Estimates for ideal, clean interfaces

Crystal, Functional, Remark, W_sep [J/m^2]
Mg3Sb2(0001) [P-3m1] with a HfRu(110) [Pm-3m] overlayer, ML-estimated r2SCAN+rVV10, this method failed a lab check: work of separation, 1.97
GeO2(100) [P4_2/mnm] with a VTc(100) [Pm-3m] overlayer, ML-estimated r2SCAN+rVV10, this method failed a lab check: work of separation, 3.31
Fd-3m LaRh2(100) on Pbam Ti9Se2(010), ML-estimated r2SCAN+rVV10, -, 2.91
PrScO3(100) [Pnma] with a Fe(110) [Im-3m] overlayer, ML-estimated r2SCAN+rVV10, this method failed a lab check: work of separation, 1.91
B6O(0001) [R-3m] with a SrMg2N2(0001) [P-3m1] overlayer, ML-estimated r2SCAN+rVV10, -, 1.09
SrMg2As2(0001) [P-3m1] with an IrO2(101) [P4_2/mnm] overlayer, ML-estimated r2SCAN+rVV10, this method failed a lab check: work of separation, 1.64
Au(110) [Fm-3m] with a LaPd3(100) [Pm-3m] overlayer, ML-estimated r2SCAN+rVV10, -, 3.13
Ti5Si3(10-10) [P6_3/mcm] with a PdAs2(110) [Pa-3] overlayer, ML-estimated r2SCAN+rVV10, -, 3.23
Pm-3m MgAg(110) on Ia-3 Pr2O3(110), ML-estimated r2SCAN+rVV10, this method failed a lab check: work of separation, 1.13
DyH2(111) [Fm-3m] with a Tc(0001) [P6_3/mmc] overlayer, ML-estimated r2SCAN+rVV10, -, 2.8
TaP(101) [I4_1md] with an In(001) [I4/mmm] overlayer, ML-estimated r2SCAN+rVV10, -, 1.94
LaAsTe(001) [Pnma] with a Ga(111) [Cmce] overlayer, ML-estimated r2SCAN+rVV10, this method failed a lab check: work of separation, 1.03